These calculated values have been blurred a little, so none is exact.

Based on approximate DFT-r2SCAN, the unrelaxed work of adhesion for HfO2 with a crystalline Ti3MoN4 overlayer, with 7 O/nm² at the interface (remark: a learned potential made the glass) is estimated at 3.80 J/m2.
Estimated binding energy E_b for N_O⁴⁺ + V_In⁰ ⇌ (N_O-V_In)⁴⁺ (positive means attraction) for N incorporated on the O sublattice complexed with an In monovacancy (NO–VIn) in bixbyite In2O3 (approximate DFT-HSE06): 5.2 eV.
Result for F as an interstitial at the interface of Si0.5Ge0.5 on Si(110) (1.19×10¹⁴ per cm²) (remark: the alloy is an ordered stand-in), approximate DFT-r2SCAN level, ΔE (interface interstitial minus main interface site): about 0.04 eV.
In this work, the grain boundary segregation energy per defect for the N-doped Co Σ3(111) grain boundary (interstitial site 1, 2-fold supercell) at the approximate r2SCAN (Ansatz, mesh ang: 32) level is -0.38 eV.
In approximate DFT-r2SCAN, the energy of vacancy formation associated with vacancy-mediated Ge diffusion on the Ru sublattice in hcp Ru is 2.74 eV.
Approximate DFT-r2SCAN upper-bound estimate of the three-dimensional migration energy barrier for Sn_i diffusion in θ-Al2O3 (q=+4) (remark: r2SCAN's barrier changed by +0.51 eV from the smaller supercell to the larger, so it may not be converged in the cell's size; In r2SCAN a form with the displaced host atom further from the guest, or the host further rearranged, lies up to 0.4 eV below the lowest compact form; The r2SCAN search in 100 sites also met a path whose top is at only about 1.6 eV): about 2.73 eV.
Turning to Al on Si's site next to In on Si's site in diamond cubic Si (Fd-3m), the approximate DFT-r2SCAN energy of the lowest-lying structure found with net charge -2 and pair distance 5.45 Å, referenced to the closest pair amounts to -0.56 eV.
The predicted valence band discontinuity ΔE_v (positive if higher in the bottom layer) for a bilayer with SnSe2 on top of PtTeS (remark: this method failed a lab check: barrier for holes), using approximate r2SCAN+rVV10 with HSE06 band edges, is about 0.07 eV.
Entry for a β-Al0.25In0.25Ga1.5O3/β-Ga2O3 heterostructure grown on β-Al0.25In0.25Ga1.5O3(−201) (remark: this method failed a lab check: barrier for holes): approximate dielectric-dependent hybrid + spin-orbit coupling valence band discontinuity ΔE_v (positive if higher in the first layer) = about -0.13 eV.
Here the electron barrier height shift for S for Si in plane 5 (site 4, with 4 Si as neighbours) at a contact of amorphous Ti0.50(Si,Ge)0.50 on Si0.5Ge0.5, wide sample 5 is given by approximate HSE06 (VASP, unrelaxed) as -0.75 eV.
Using approximate DFT-r2SCAN, we find that the (0/1−) CTL above the VBM for C incorporated on the O sublattice complexed with Y incorporated on the Zr sublattice (CO–YZr) in monoclinic ZrO2 is about 2.5 eV.
Note on B migration by the interstitial mechanism in MoS2 (P63/mmc, bulk 2H, charge -1): migration energy for two-dimensional diffusion in the (0 0 1) plane with approximate DFT-HSE06 is 1.14 eV.
Density functional theory with approximate DFT-HSE06 puts the valence band discontinuity ΔE_v (positive if higher in In0.25Ga0.75As) for the interface of In0.25Ga0.75As grown on (001) GaAs at 0.09 eV.
According to approximate DFT-HSE06, the binding energy E_b for neutral defects (positive means attraction) for O on N's site next to a vacancy of N in h-BN (P63/mmc) (remark: O_N–v_N(+1) has rearranged away from the named sites; O_N–v_N can rearrange into a lower defect) equals -0.3 eV.
